ML estimates for materials that may not exist.

Compound, Theory, Remark, Work of separation [J/m²]
TaB(001) [Cmcm]/B₆As(0001) [R3̄m] interface, ML-r2SCAN+rVV10, this method failed a lab check, 4.02
HfTe₃(001) [P2₁/m]/Ir₃Si₄(100) [Pnma] interface, ML-r2SCAN+rVV10, this method failed a lab check, 1.09
TiW(110) [Fd3̄m] [bcc (110)]/MgO₂H₂(0001) [P3̄m1] interface, ML-r2SCAN+rVV10, this method failed a lab check, 0.50
P21/m ZrS3(001) on Pnma NiGe(001), ML-r2SCAN+rVV10, this method failed a lab check, 0.81
"P42/mnm MgF2(100) on P-3m1 CaMg2Sb2(10-11), fit 2", ML-r2SCAN+rVV10, this method failed a lab check, 0.48
VN(100) [Fm3̄m]/RuSi(100) [P2₁3] interface, ML-r2SCAN+rVV10, this method failed a lab check, 2.36
Pt₅Se₄(001) [P2₁/c]/Ca₄Sb₂O(001) [I4/mmm] interface, ML-r2SCAN+rVV10, this method failed a lab check, 1.03
Ir(100) [Fm3̄m]/Mn₂Au(001) [I4/mmm] interface, ML-r2SCAN+rVV10, this method failed a lab check, 5.35
"Ar(100) [Fm3̄m]/TiSi₂(010) [Fddd] interface, fit 4", ML-r2SCAN+rVV10, this method failed a lab check, 0.17
Ti₈C₅(011̄2) [R3̄m]/HoTl(100) [Pm3̄m] interface, ML-r2SCAN+rVV10, this method failed a lab check, 2.81
I-4 Hg2GeSe4(001) on R-3 CaMgC2O6(21-34), ML-r2SCAN+rVV10, this method failed a lab check, 0.33
TiIr₃(100) [Pm3̄m]/LaPd₃(110) [Pm3̄m] interface, ML-r2SCAN+rVV10, this method failed a lab check, 4.23